Calculated results with some random noise added

The Ti_Si-O_i pair in 4H-SiC (P63mc) was studied in approximate HSE06, where its binding energy for all-neutral constituents equals 1.11 eV.
Within approximate HSE06, the first-neighbour pair formed by W at a site normally held by Hf and interstitial O in HfZrO4 (Pc) (an ordered alloy) is found to have a binding energy of the neutral pair of 2.73 eV.
Within approximate HSE06, a single Be atom replacing Ga immediately neighbouring a single Be atom replacing Ga in beta-Ga2O3 (remark: the host may rearrange around Be_Ga–Be_Ga(+1)) is found to have a binding energy (positive if they attract) (Be_Ga(0) + Be_Ga(+1) → Be_Ga–Be_Ga(+1)) of 0.29 eV.
An interstitial F atom directly beside Cd substituting for Ga in alpha-GaN was studied in approximate HSE06 (remark: Cd_Ga–F_i can rearrange into a lower defect; F_i can rearrange into a lower defect), where its pair binding energy (Cd_Ga(-1) + F_i(0) → Cd_Ga–F_i(-1)) equals 0.15 eV.